Estimates for ideal, clean interfaces

| Compound | Functional | Remark | Work of separation [J m⁻²] |
|---|---|---|---|
| P4/mmm TaRu(111) on P4/mbm Nb3B2(111) | ML-estimated r²SCAN+rVV10 | - | 4.76 |
| Pb(111) on OsO2(101) (rutile structure) | ML-estimated r²SCAN+rVV10 | this method has passed no lab check, and failed one on pairs that react | 1.11 |
| P6/mmm YSi2(11-20) with a Pnma Ir2Si(001) overlayer | ML-estimated r²SCAN+rVV10 | - | 3.42 |
| P63/mmc Os(0001) with a Fm-3m Al(110) overlayer | ML-estimated r²SCAN+rVV10 | - | 3.59 |
| I-42d CuGaSe2(110) with a Pm-3m VRh3(110) overlayer | ML-estimated r²SCAN+rVV10 | this method failed a lab check: work of separation | 2.57 |
| Immm Ti3B4(001) with a Cmce Ga(111) overlayer | ML-estimated r²SCAN+rVV10 | - | 3.03 |
| Cd(0001) on MgB-ended MgB2(10−14) (aluminium diboride structure) | ML-estimated r²SCAN+rVV10 | this method has passed no lab check, and failed one on pairs that react | 1.38 |
| P6/mmm YSi2(11-20) with a P4132 Mo3Al2C(100) overlayer | ML-estimated r²SCAN+rVV10 | - | 2.75 |
| Pm-3m LaMg(100) with a Fm-3m Rh(100) overlayer | ML-estimated r²SCAN+rVV10 | - | 4.14 |
| FeB-structured TiSi(001) with a Ru(0001) overlayer | ML-estimated r²SCAN+rVV10 | this method has passed no lab check, and failed one on pairs that react | 4.63 |
| Si-terminated FeSi-structured CoSi(111) with an Ag(111) overlayer | ML-estimated r²SCAN+rVV10 | this method has passed no lab check, and failed one on pairs that react | 2.37 |
| Pbcn W2C(101) with a P-3m1 TiSe2(0001) overlayer | ML-estimated r²SCAN+rVV10 | - | 2.14 |
| La(001) on Sn-ended Ti2SnC(0001) (211 MAX structure) | ML-estimated r²SCAN+rVV10 | this method has passed no lab check, and failed one on pairs that react | 2.62 |
| Pnnm RuSb2(101) with a P4/mmm BaNb4O6(001) overlayer | ML-estimated r²SCAN+rVV10 | this method failed a lab check: work of separation | 1.08 |
| I-43m Pd16S7(110) on R-3m RbTbS2(10-14) | ML-estimated r²SCAN+rVV10 | this method failed a lab check: work of separation | 1.21 |
| P-3m1 Ni2In3(0001) on F-43m CdSe(111)A | ML-estimated r²SCAN+rVV10 | this method failed a lab check: work of separation | 1.54 |
| Fm-3m MgS(100) with a Pnma PdSi(011) overlayer | ML-estimated r²SCAN+rVV10 | this method failed a lab check: work of separation | 0.65 |
| R-3m Ba3V2O8(0001) with a P63/mmc K3P(10-10) overlayer | ML-estimated r²SCAN+rVV10 | - | 0.81 |
| R3m NiS(10-11) on F-43m BeTe(110) | ML-estimated r²SCAN+rVV10 | this method failed a lab check: work of separation | 0.59 |
| Fm-3m Co2FeAl(110) with a P-3m1 Ta2C(0001) overlayer | ML-estimated r²SCAN+rVV10 | - | 5.02 |
| C2/m ZnV2O6(201) with a P-421c Pd4S(100) overlayer | ML-estimated r²SCAN+rVV10 | this method failed a lab check: work of separation | 1.07 |
| R-3m AgScO2(0001) with a P63/mmc WSe2(0001) overlayer | ML-estimated r²SCAN+rVV10 | - | 0.9 |
| P42/mnm GeO2(110) with a F-43m CdS(110) overlayer | ML-estimated r²SCAN+rVV10 | - | 0.39 |
| Fm-3m ErAs(100) on P4/nmm BiOCl(001) | ML-estimated r²SCAN+rVV10 | this method failed a lab check: work of separation | 0.69 |